A machine-learned model estimated all of the following values to approximate the stated functional; they are not calculations or measurements. Some random noise has been added.

For the carbon-on-Si substitution located at the SiGe (001)/Zr5Ge3 boundary (remark: an idealized interface), the ML-estimated r2SCAN dopant segregation energy (positive if the dopant prefers the semiconductor interior to every interface site) is -1.9 eV.
The ML-estimated r2SCAN data give the segregation energy for an extra hydrogen atom between lattice sites at the CaGe/Ge (001) interface (remark: an idealized interface) as -1.8 eV.
The predicted segregation energy (minimum dopant energy over interface sites minus its energy within the semiconductor) for an interface between Rh and Si (111) containing the zinc interstitial (remark: an idealized interface), using ML-estimated r2SCAN, is about -2.8 eV.
We consider Ta on Si (001) with the zinc interstitial at the interface (remark: an idealized interface), for which the ML-estimated r2SCAN best-site segregation energy is -2.3 eV.
For an interstitial oxygen atom located at the SiGe (001)/CaBi2 boundary (remark: an idealized interface), the best-site segregation energy at the ML-estimated r2SCAN level of theory is about -2.9 eV.
If you need the dopant segregation energy (best interface site relative to the semiconductor interior, negative if the interface is preferred) for Hf0.6Mg0.4O1.6 on Si (001) with an extra iron atom between lattice sites at the interface (remark: an idealized interface; a learned potential made the glass), ML-estimated r2SCAN gives about 0.2 eV.
What does ML-estimated r2SCAN give for the dopant segregation energy (positive if the dopant prefers the semiconductor interior to every interface site) of a substitutional sulfur atom sitting between the AgZn film and the Si (111) surface (remark: an idealized interface)? -2.2 eV.
